Surrogate-model predictions

ML-HSE06 predicts that B on the Ga sublattice adjacent to Al substituting for In in InGaZnO4 [P2/m] (an ordered alloy) has a binding energy when E_F lies at the valence band's top of 0.03 eV.

ML-HSE06 predicts that a complex of sodium substituting for zirconium and scandium at a zirconium site in monoclinic ZrO2 [P21/c] has a E_B (neutral) of 0.82 eV.

ML-HSE06 predicts that Si occupying one Al site and Zn occupying one Al site side by side in 2H-AlN has a binding energy (positive if they attract) (Si_Al(+1) + Zn_Al(-1) → Si_Al–Zn_Al(0)) of 0.64 eV.

surrogate HSE06 predicts that the Li_Si-Y_Si complex in orthorhombic Si2N2O has an energy released by the reaction Li_Si(-2) + Y_Si(-1) → Li_Si–Y_Si(-3) of -0.5 eV.

estimated HSE06 gives As occupying one La site and a single Na atom replacing La on neighbouring sites in rhombohedral LaAlO3 a binding energy of the -2 complex of 0.21 eV.

ML-estimated HSE06 predicts that the nearest-neighbour configuration of Cl at a site normally held by C and Sn substituting for C in diamond (C) has an energy released by the reaction Cl_C(-2) + Sn_C(0) → Cl_C–Sn_C(-2) of 2.97 eV.

surrogate HSE06 predicts that carbon at a nitrogen site paired with yttrium substituting for gallium in wurtzite GaN has a binding energy of the pair in charge state +5 of 0.85 eV.

surrogate HSE06 predicts that Lu on Ce's site next to a vacancy of Ce in ceria (CeO2) has a binding energy (positive if they attract) (Lu_Ce(-1) + v_Ce(-4) → Lu_Ce–v_Ce(-5)) of -0.23 eV.